Estimated by a model fitted to DFT

[ML-predicted HSE06] β-Si3N4, nearest-neighbor pair of a V_Si vacancy and a B atom occupying a Si site: binding energy, neutral complex from neutral partners = 1.29 eV
[surrogate HSE06] α-quartz SiO2 in P3221, Sn_Si substitutional defect and the K_i defect side by side (remark: shallow levels aren't counted): transition level above valence band (+1/-1) = 4.98 eV
[ML-HSE06] CaF2 in Fm-3m, interstitial Au atoms carrying total charge +1, fluorite-type: migration barrier = 1.35 eV
[ML-predicted HSE06] zinc-blende InP in F-43m, Ga on P's site next to N on P's site (remark: shallow levels aren't counted): E(-1/-2) − E_VBM = 1.14 eV
[ML-predicted HSE06] sinoite (Si₂N₂O), defect pair of the vanadium interstitial and the Be interstitial (remark: shallow levels aren't counted): transition level ε(+3/+4) measured down from the CBM = 5.15 eV
[estimated HSE06] silicon, Be_i defect adjacent to an extra Na atom between lattice sites: complex binding energy for total charge +1 = 0.41 eV
[ML-predicted HSE06] β-Ga2O3, As on the Ga site next to Hf in place of one Ga atom: complex binding energy for total charge +3 = -0.62 eV
[ML-predicted HSE06] zinc-blende GaP, Si_Ga substitution next to a W_Ga substitution: binding energy of the complex formed via Si_Ga(+1) + W_Ga(+2) → Si_Ga–W_Ga(+3) = -0.69 eV
[estimated HSE] ferroelectric orthorhombic hafnia, vanadium interstitial next to a tantalum atom occupying a hafnium lattice site: association energy (Ta_Hf^× + vanadium_i′ -> (Ta_Hf–vanadium_i)′, isolated defects minus complex) = 0.88 eV
[ML-estimated HSE06] rutile TiO2 in P42/mnm, Ga_Ti substitution paired with a copper atom at an interstitial site: binding energy (positive if they attract) (Fermi level at the host's own trapped hole's level) = 0.36 eV
[ML-HSE06] baddeleyite (ZrO2), Nb_Zr-S_O complex: binding energy (attraction positive) for Nb_Zr(-1) + S_O(-1) → Nb_Zr–S_O(-2) = 0.45 eV
[estimated HSE06] 2H-MoS2, nearest-neighbour pair of Mg on the Mo sublattice and a single Re atom replacing Mo: binding energy (positive if they attract) (Mg_Mo(-2) + Re_Mo(0) → Mg_Mo–Re_Mo(-2)) = 1.09 eV
[ML-estimated HSE06] cubic diamond (C), complex of the Ca_C substitutional defect and the C monovacancy at nearest-neighbour separation (remark: shallow levels aren't counted): energy of the -2/-3 transition above the valence band top = 4.41 eV
[surrogate HSE06] crystalline InGaZnO4, with Ga and Zn ordered in rows, Nb_In-Sn_Zn pair (remark: shallow levels aren't counted): energy of the +4/+3 transition above the valence band top = 2.57 eV
[ML-estimated HSE06] rock-salt MgO, nearest-neighbor pair of Zn at a Mg site and Zn in place of one Mg atom: binding energy (positive if they attract) (between neutral defects) = 0.1 eV
[estimated HSE06] bromellite (BeO), Si occupying one Be site paired with Si on the O sublattice at nearest-neighbour distance: association energy for Si_Be(+2) + Si_O(-2) → Si_Be–Si_O(0) = 4.85 eV